## SrCaGe₂As₄O₁₆ (#3)
ML-DFT (r2SCAN) results
hole effective mass: 6.5 m₀

## PdGeS₃ (#12), O_{S}
ML-hybrid DFT (HSE06) results
remark: further charges may be stable
(0/−) thermodynamic transition level above the valence band edge: 2.30 eV

## Nb₅Si₃(110) (I4/mcm)/TiS₂(0001) (P-3m1) stack
ML-r2SCAN+rVV10 with HSE06 band edges results
remark: this method failed a lab check
Schottky barrier to the conduction band: 0.21 eV

## LiInOF2 (Pnma)
ML-r2SCAN+rVV10 results
incompressibility: 88 GPa

## PtAsP (P21/c)
ML-DFT (r2SCAN) results
m_e*: 0.269 m₀

## Sr₂B₂O₅ (#2)
ML-DFT (r2SCAN) results
total (electronic + ionic) dielectric constant: 7.3

## LiSi₂N₃(1-11) slab (#1)
ML-DFT (r2SCAN) results
ionisation energy: 5.45 eV

## Zn(0001) on MgAl2O4(001) (spinel structure)
ML-r2SCAN+rVV10 with HSE06 band edges results
Schottky barrier to the conduction band: 3.15 eV

## Zr₀.₅₇W₀.₀₉Ga₀.₀₈B₀.₂₆ amorphous alloy
ML-DFT (r2SCAN) results
remark: a learned potential made the glass
formation energy: -0.21 eV atom⁻¹

## CsBiO₂ (#57)
ML-DFT (r2SCAN) results
m_e*: 1.03 m₀

## a-Ga₀.₇₁Si₀.₂₂Hf₀.₀₇O₁.₆₄₅
ML-r2SCAN+rVV10 results
remark: a learned potential made the glass
tensile modulus: 99 GPa

## Co₀.₆₄B₀.₃₆ amorphous alloy
ML-DFT (r2SCAN) results
remark: a learned potential made the glass; the modulus is about 15% above a fully relaxed glass's
tensile modulus: 217 GPa

## Ca₆Ti₃Ge₃Pd₂ (#63), neutral Vac_{Ge}, Ge-rich
ML-r2SCAN+rVV10 results
E_f: 3.47 eV

## Y₂TaPt₉ (#123)
ML-DFT (r2SCAN) results
plasma frequency ω_p: 3.21 eV

## Ba₃Sr₂La₅Cu₁₀Ge₁₀ (#107)
ML-DFT (r2SCAN) results
E_form: -0.59 eV atom⁻¹

## Co₂Si(100) (Pnma)/BaO(100) (Fm-3m) stack
ML-r2SCAN+rVV10 with HSE06 band edges results
remark: this method failed a lab check
Schottky barrier to the conduction band: 0.59 eV

## Pmmn CuTe(001) on Fd-3m ZnAl2S4(100)
ML-r2SCAN+rVV10 results
remark: this method failed a lab check
ideal work of separation: 0.22 J/m^2

## a-Si-H-N (38 at.% H and 20 at.% N, balance Si, 2.066 g/cm3)
ML-r2SCAN+rVV10 results
remark: a learned potential made the glass
formation energy: -0.30 eV atom⁻¹

## amorphous AlLuO₃/InAs interface
ML-r2SCAN with hybrid band edges results
remark: a learned potential made the glass; this method failed a lab check
conduction band offset (insulator relative to the semiconductor): 3.46 eV

## Ba₃O₂(O₂) (#63), neutral Vac_{O}, O-rich
ML-DFT (r2SCAN) results
E_f: 1.12 eV

## AgC₂S₂O₆F₆ in bilayer form
ML-r2SCAN+rVV10 results
remark: this method failed a lab check
W_sep: 0.157 J/m^2

## amorphous Ti₀.₆Zn₀.₄O₁.₆/InP interface
ML-r2SCAN with hybrid band edges results
remark: a learned potential made the glass; this method failed a lab check
conduction band offset (insulator relative to the semiconductor): 1.60 eV

## ZrBe₄C₃(10-14) slab (#166)
ML-DFT (r2SCAN) results
workfunction: 3.66 eV

## ZnMo₂O₇ (#205)
ML-DFT (r2SCAN) results
E_form: -1.95 eV atom⁻¹